## monoclinic Cd₂MgTe₃ in Cc
ML-r2SCAN and r2SCAN+rVV10 results
εs: 9.1